Estimates from a network trained on simulations for known or invented materials (not calculations):

## a-HfSiO<sub>4</sub> with a crystalline W<sub>3</sub>TiN<sub>4</sub> overlayer, with 7 O/nm² at the interface
ML-r2SCAN results
remark: a learned potential made the glass; this method failed a lab check
EWF: 5.61 eV

## Sr<sub>2</sub>C<sub>2</sub>S<sub>6</sub> (space group P2<sub>1</sub>/c), V<sub>S</sub><sup>0</sup>, S-rich regime
ML-r2SCAN results
ΔE<sub>f</sub>: 1.39 eV

## Mg(10-10)/MoSSe monolayer (S side down)
ML-r2SCAN+rVV10 results
work of separation without relaxation: 0.71 J m-2

## Pd-Au-Pb compound PdAuPb<sub>4</sub> (space group P4/nbm)
ML-r2SCAN results
plasma energy ħω_p: 5.14 eV

## Cu<sub>2</sub>MoO<sub>4</sub> (copper molybdenum oxide) (space group Fddd), (111) slab
ML-r2SCAN+rVV10 results
specific surface energy: 0.36 J m-2

## SrS(100)/SnSe(010) (Cmcm) junction
ML-r2SCAN+rVV10 results
remark: this method failed a lab check
separation work: 0.46 J m-2

## SrSn0.5Ti0.5O3/BiScO3 on PrScO3(001)
an ML model of a dielectric-dependent hybrid + SOC results
remark: this method failed a lab check
conduction-band offset (BiScO<sub>3</sub> minus SrSn<sub>0.5</sub>Ti<sub>0.5</sub>O<sub>3</sub>): -0.48 eV

## Zn<sub>3</sub>Te<sub>2</sub>Se (space group Cc)
ML-r2SCAN and r2SCAN+rVV10 results
ε<sub>∞</sub>: 7.45